formula	method	potential step due to the interface dipole [eV]
film of cubic K2Te (111) on rhombohedral MgAl2Se4 (0001)	ML-r²SCAN+rVV10	-0.3
film of cubic ZnS (110) on cubic YN (100)	ML-r²SCAN+rVV10	1.9
film of orthorhombic YF3 (010) on hexagonal PrBr3 (11-20)	ML-r²SCAN+rVV10	0.0
film of cubic Nb3Al2C (100) on orthorhombic ZrO2 (100)	ML-r²SCAN+rVV10	-0.4
film of cubic LaCd (100) on cubic FeS2 (100)	ML-r²SCAN+rVV10	-1.8
film of hexagonal AuSn (0001) on rhombohedral KTbS2 (10-14)	ML-r²SCAN+rVV10	1.3
Pnma Sb2Se3(100) on I4/mmm SrO2(001)	ML-r²SCAN+rVV10	0.2
P-3m1 Mg3Sb2(10-11) on Cc Cu2GeSe3(010)	ML-r²SCAN+rVV10	-1.2
film of monoclinic B4C (010) on cubic KCl (100)	ML-r²SCAN+rVV10	1.9
film of tetragonal Cu2HgGeS4 (110) on cubic SrSe (100)	ML-r²SCAN+rVV10	1.3
film of hexagonal CaP (10-10) on monoclinic YTaO4 (010)	ML-r²SCAN+rVV10	-0.7
Pnma SrZrO3(010) on F-43m BeTe(110)	ML-r²SCAN+rVV10	-1.6
film of orthorhombic NaAlF4 (010) on cubic InP (110)	ML-r²SCAN+rVV10	-0.6
film of cubic Co2MnSn (110) on rhombohedral BaSiF6 (10-10)	ML-r²SCAN+rVV10	0.5
Pnma CaZrO3(001) on P63mc GaN(10-10)	ML-r²SCAN+rVV10	-1.3
film of trigonal MgCl2 (0001) on tetragonal PbTiO3 (100), fit 2	ML-r²SCAN+rVV10	-0.3
film of cubic GaSb (110) on rhombohedral RbTmO2 (0001), fit 2	ML-r²SCAN+rVV10	2.6
film of tetragonal ZrH2 (112) on orthorhombic Ca2SnO4 (010)	ML-r²SCAN+rVV10	-0.2
film of tetragonal YPO4 (110) on monoclinic XeF4 (10-2)	ML-r²SCAN+rVV10	0.1
film of hexagonal BN (0001) on cubic CaS (100)	ML-r²SCAN+rVV10	-0.2
film of cubic MgO (100) on monoclinic LuNbO4 (010)	ML-r²SCAN+rVV10	-0.9
film of cubic FeSi (100) on tetragonal ZrO2 (100), fit 4	ML-r²SCAN+rVV10	1.4
film of cubic Co2MnSi (111) on orthorhombic SiB3 (010)	ML-r²SCAN+rVV10	-0.8
Fm-3m NaCl(100) on R-3c FeBO3(0001)	ML-r²SCAN+rVV10	-0.2